ML-r²SCAN predicts that YTi$_2$B$_2$N$_2$ [R$\bar{3}$m] has an incompressibility of 238 GPa. ML-r²SCAN predicts that EuHfMo$_2$ClO$_9$ [Cm] has an incompressibility of 62 GPa. ML-r²SCAN predicts that IrAg2Sn8 [P-1] has an incompressibility of 62 GPa. ML-r²SCAN gives Mg4Sb2O9 [P-3c1] an incompressibility of 157 GPa. ML-r²SCAN predicts that Mn$_2$Zn$_3$Ga$_2$Ge$_9$ [P31m] has an incompressibility of 66 GPa. ML-r2SCAN+rVV10 predicts that SrSn$_3$S$_4$ [R3] has an incompressibility of 28.5 GPa. ML-r2SCAN+rVV10 predicts that K$_3$AlIn$_8$Te$_{21}$ [Cc] has an incompressibility of 17.7 GPa. ML-LDA gives TbCdSn2 [P4/mmm] an incompressibility of 74 GPa. ML-r2SCAN+rVV10 predicts that Ni$_2$N$_2$O$_7$ [P3$_1$21] has an incompressibility of 48.1 GPa. ML-r²SCAN gives ordered Na$_{1.5}$Li$_{1.5}$Sb [Cmce] an incompressibility of 24.2 GPa. ML-r2SCAN+rVV10 gives La$_5$RhSc$_2$ [Pbam] an incompressibility of 37.0 GPa. ML-r2SCAN+U predicts that K$_4$NpO$_5$ [I4/m] has an incompressibility of 51.1 GPa. ML-r²SCAN predicts that ErTmAlCu3 [Pmmn] has an incompressibility of 92 GPa. ML-r²SCAN gives CoPt$_2$Ge$_4$ [C2/m] an incompressibility of 138 GPa. ML-PBEsol gives Pr5Si5Ge3Sb2Pd5 [I4/mmm] an incompressibility of 101 GPa. ML-r²SCAN gives KTaSeBr4 [C2] an incompressibility of 10.3 GPa. ML-r2SCAN+U gives Mo$_3$Rh$_2$O$_{12}$ [I$\bar{4}$3m] an incompressibility of 42.1 GPa. ML-r2SCAN+rVV10 gives BeIn$_2$S$_4$ [I$\bar{4}$2m] an incompressibility of 46.7 GPa. ML-r²SCAN gives LaAu$_3$Al$_2$ [Cmcm] an incompressibility of 105 GPa. ML-r2SCAN+rVV10 predicts that Sr4MnS5 [I-4] has an incompressibility of 43.9 GPa. ML-r²SCAN gives Mn$_{15}$OsGe$_{16}$O$_{48}$ [Cm] an incompressibility of 173 GPa. ML-r2SCAN+rVV10 gives Al3H25C2 [P2/m] an incompressibility of 11.4 GPa. ML-r2SCAN+rVV10 gives Li$_4$Ta$_2$O$_7$ [P$\bar{1}$] an incompressibility of 93 GPa. ML-r2SCAN+rVV10 gives CaLaSb [I4/mmm] an incompressibility of 47.2 GPa.